Estimated by a model fitted to DFT

alpha-Al2O3 [R-3c], Cd_Al-Zn_Al pair by surrogate HSE06 -> complex binding energy with E_F at the valence band's top -0.11 eV
monoclinic HfO2, Te in interstitial configuration in charge state 0 by ML-predicted HSE06 -> activation energy for migration 2 eV
SiC, vacancy-assisted As on Si sites (with V_Si) in charge state +3, 4H by ML-r2SCAN -> rate-limiting migration barrier 6.27 eV
zinc-blende GaP, 1NN complex of the F-on-P substitution with the H_i defect by ML-HSE06 -> binding energy (attraction positive) for F_P(0) + H_i(-1) → F_P–H_i(-1) 1.43 eV
Hf0.5Zr0.5O2 in hafnia's polar orthorhombic form, with Hf and Zr in alternate (001) planes, Mg_Hf-Te_O complex by estimated HSE06 -> association energy for Mg_Hf(0) + Te_O(+4) → Mg_Hf–Te_O(+4) 4.26 eV
wurtzite BeO, phosphorus at an oxygen site paired with a copper atom at an interstitial site by ML-HSE06 -> pair binding energy at total charge +4 -1.07 eV
silicon, Sn_Si-V_Si pair, q = +1 by estimated HSE06 -> migration barrier 1.94 eV
wurtzite GaN, Zr in place of one Ga atom beside a S_N substitution by ML-HSE06 -> neutral-state association energy -0.73 eV